Within ML-r2SCAN+rVV10, Cr₄AlPdS₈ (space group I-4m2) is found to have an εs of 13.
an Os(0001)/MgGeAs₂(001) Schottky contact was studied in ML-r2SCAN+rVV10 with HSE06 band edges (remark: this method failed a lab check), where its n-SBH equals 1.0 eV.
MgV4Cu3AsSe12 (space group Cccm) was studied in ML-r²SCAN, where its predicted E_gap equals 0.0 eV.
Within ML-HSE06 + spin-orbit coupling, the Hg₀.₆₈₇₅Cd₀.₃₁₂₅Te–Zn₀.₀₆₂₅Cd₀.₉₃₇₅Se₀.₁₂₅Te₀.₈₇₅ heterointerface, strained to Hg₀.₃₇₅Cd₀.₆₂₅Te (001) (remark: this method failed a lab check) is found to have a valence band offset ΔEv (positive if lower in Zn₀.₀₆₂₅Cd₀.₉₃₇₅Se₀.₁₂₅Te₀.₈₇₅) of 0.3 eV.
Within ML-r2SCAN+rVV10, glassy AlLaNbOxNy (Al:La:Nb = 77:18:5, O:N = 77:23) (remark: a learned potential made the glass) is found to have an energy of formation ΔEf of -2.8 eV atom⁻¹.
Within ML-r²SCAN, Li₃B₃HNO₅ (space group C2/c) is found to have a high-frequency dielectric constant ε∞ (r2SCAN) of 2.6.
Within ML-r2SCAN+rVV10, glassy Ga₀.₁₄Se₀.₃₁S₀.₅₅ (remark: a learned potential made the glass) is found to have an energy of formation ΔEf of -0.1 eV atom⁻¹.
N on O's site in BaSnO3 (space group Pm-3m) (in the growth that favours it most) was studied in ML-r2SCAN with HSE06 band edges (remark: further charges may be stable), where its energy of defect formation with the Fermi level at the gap centre equals 2.8 eV.
UCaNa₂F₈ (space group I-4m2) was studied in ML-r2SCAN+U, where its G-modulus equals 30 GPa.
Im-3m Cr(100) on F-43m BeTe(110) was studied in ML-r2SCAN+rVV10 (remark: this method failed a lab check), where its work of separation (WoS) equals 1.2 J/m2.
The N vacancy (V_{N}) in SnSbH₁₈C₈N₈ (space group P31c) was studied in ML-HSE06 (remark: further charges may be stable), where its ε(0/+) − Ev equals 0.9 eV.
the K₂Ge₂P₂Se₆(100) surface (space group C2/m) (from the bulk band edges) was studied in ML-HSE06, where its ionization energy equals 5.0 eV.
CaTi₃O₁₃P₃ (space group P2₁/m) was studied in ML-r2SCAN+U+rVV10, where its formation energy from the elements equals -3.0 eV atom⁻¹.
Within ML-r2SCAN+rVV10, Zn₂OS (space group I-42d) is found to have a predicted E_gap of 1.7 eV.
Ga₂MgSr₄Ge (space group I-4m2) was studied in ML-r²SCAN, where its G-modulus equals 21 GPa.
amorphous Al90Y10 oxynitride with 7% N was studied in ML-r²SCAN (remark: a learned potential made the glass), where its per-atom formation energy equals -3.0 eV atom⁻¹.
The (001) surface of Na3La2YS6 (space group C2/m) (from the bulk band edges) was studied in ML-r2SCAN+rVV10, where its ionization energy equals 4.2 eV.
An isolated V impurity in germanium (Ge) (space group Fm-3m) was studied in ML-r²SCAN, where its solution enthalpy referenced to the pure solute element equals 0.6 eV.
ordered Cs₁.₅Rb₀.₅SnBr₆ (space group R3) was studied in ML-r2SCAN+rVV10, where its G-modulus equals 6 GPa.
NiMgY₂ (space group P4/mmm) was studied in ML-r²SCAN, where its G-modulus equals 27 GPa.
Within ML-r²SCAN, gallium(II) oxide (GaO) (space group P4₁2₁2) (remark: without LO-TO splitting) is found to have a highest phonon wavenumber at q = 0 (without LO–TO splitting) of 779 1/cm.
Within ML-r2SCAN+rVV10, CeNa₂SbSe₄ (space group P2/m) is found to have a predicted E_gap of 0.4 eV.
Within ML-r²SCAN, a crystalline CuZrC₂/a-ZrO₂ gate stack (remark: a learned potential made the glass; this method failed a lab check) is found to have an effective workfunction Φ_eff of 3.7 eV.
an Au(111)/AgGaSe₂(101) Schottky contact was studied in ML-r2SCAN+rVV10 with HSE06 band edges (remark: this method failed a lab check), where its n-SBH equals 0.5 eV.